tin tantalum oxide (SnTa2O7) in C2/m, (20-1) surface plane by ML-r²SCAN → VBM depth below vacuum 7.73 eV